- Al₂CrF₈ [#12]: ML-r²SCAN+U shifted to the HSE06 gap Δn (long-wavelength limit) 0.018
- ErOs₂Si₂ [#139]: ML-r2SCAN modulus of hydrostatic compression 185 GPa
- VCoIn2 [P4/mmm]: ML-r2SCAN average volume per atom 17 Å³/atom
- RbSm(CO3)2 [C2/c]: ML-r2SCAN Debye temperature from the mean phonon frequency 995 K
- LiBaBiS3 [Pnma]: ML-r²SCAN+rVV10 me*[001] 1.8 m_e
- Ag₂SSe₃ [#9]: ML-r²SCAN+rVV10 minimum lattice contribution to the thermal conductivity 0.40 W m-1 K-1
- AsSc₃Te₂ [#162]: ML-r²SCAN+rVV10 density of states at the Fermi energy 0.55 per eV per atom
- C₃PtSm₂ [#12]: ML-r²SCAN+rVV10 crystallographic density Dx 10 g/cm^3
- Ir₄Zn₃ [#139]: ML-r2SCAN ferromagnetic stabilization energy relative to the lowest competing magnetic order -3 meV per magnetic atom
- CuInTe₂(110) (I4̄2d) covered by CoGe(100) (C2/m): ML-r²SCAN+rVV10 shortest film–substrate distance 2.4 Å
- BeCu₂Se₄Sn [#82], evaluated at temperature T = 300 K: ML-r2SCAN percentage of the inverse lifetime of heat-carrying phonons due to four-phonon collisions 14
- LiAgNbOF5 [P4/nmm]: ML-r²SCAN shifted to the HSE06 gap predicted absorption edge offset above Eg 0.11 eV